These calculated values have been blurred a little, so none is exact.

With exchange and correlation described by approximate HSE06, the migration barrier for 3D diffusion for interstitial silicon (Si_i) diffusion in fluorite-type CaF2 (neutral) is about 0.79 eV.
Question: For Pd in the Ti matrix (T = 600 K), what is the E_seg,min in approximate r2SCAN? Answer: -0.42 eV.
Next is Cr migration by the interstitial mechanism in SnO2 (P42/mnm, rutile, charge +3, unpaired electrons: 3) (remark: By the program's test, r2SCAN's top is a crossing of two electronic states, and not a smooth saddle), where approximate r2SCAN puts the upper limit of the migration energy for three-dimensional diffusion at about 2.73 eV.
For monolayer Bi2Se3 on CoSi2(110) (remark: the sheet didn't stay whole), approximate r2SCAN+rVV10 gives the unrelaxed interfacial cleavage energy as 1.07 J m-2.
Evaluating the segregation energy with respect to a bulk site for B in a void of the film (site 1, with 2 Ti and 1 Ge as neighbours) at a contact of amorphous Ti0.50(Si,Ge)0.50 on Si0.5Ge0.5, sample 2 with approximate r2SCAN (VASP, relaxed) gives about 0.15 eV.
We report the approximate HSE06 metastable E(2−/3−) - E_VBM for Al on Hf's site next to Si on Hf's site in monoclinic HfO2 (P21/c) (remark: some electrons of Al_Hf–Si_Hf(-3) may be the host's own) as about 5.29 eV.
For the upper limit of the migration energy for three-dimensional diffusion for interstitial fluorine (F_i) diffusion in ordered ferroelectric Hf0.5Zr0.5O2 (-1 charge state), the approximate r2SCAN value is about 2.4 eV.
Approximate HSE06 predicts the E(+/−) - E_VBM for the complex formed by nitrogen on the oxygen site and boron on the silicon site in zircon-type HfSiO4 (remark: B_Si–N_O(+1) has rearranged away from the named sites) to be about 3.0 eV.
What does approximate r2SCAN give for the band offset shift (In0.25Ga0.75As − GaAs) of antimony substituted for arsenic at the interface of In0.25Ga0.75As grown on GaAs(001) (1.56×10¹⁴ per cm²)? 0.01 eV.
Result for PtSSe on WS2 (remark: this method failed a lab check: barrier for holes), approximate r2SCAN+rVV10 with HSE06 band edges level, valence band discontinuity ΔE_v (positive if higher in WS2): 0.09 eV.
The approximate HSE06 data give the binding energy E_b (positive means attraction) for n-type limit, E_F = E_c for the complex formed by hydrogen at an interstitial site and sodium on the calcium site in alpha-CaF2 as -0.08 eV.
The predicted migration barrier for 3D diffusion for interstitial nitrogen (N_i) diffusion in bixbyite Y2O3 (-3 charge state) (remark: In r2SCAN a form with the displaced host atom further from the guest, or the host further rearranged, lies up to 0.3 eV below the lowest compact form), using approximate HSE06, is 2.24 eV.
We consider Cl on C's site next to vanadium (V, which isn't a vacancy) on Si's site in 4H-SiC (P63mc), for which the approximate r2SCAN E(2+/+) - E_VBM is about 1.8 eV.
With exchange and correlation described by approximate r2SCAN+rVV10 with HSE06 band edges, the conduction band discontinuity ΔE_c (positive if higher in BiOCl) for a vertical BiOCl/Bi2Te2Se heterostructure of monolayers is about 0.32 eV.
The diffusion activation energy Q obtained with approximate r2SCAN for vacancy-assisted diffusion of substitutional vanadium on copper sites in fcc Cu is about 1.9 eV.
The short answer is that the approximate HSE06 E_CBM - E(2+/+) for an yttrium vacancy in cubic Y2O3 (Ia-3, No. 206) (remark: the host may rearrange around v_Y(+2); the host may rearrange around v_Y(+1); a lower state of v_Y(+2) may be missing) is about 4.7 eV.
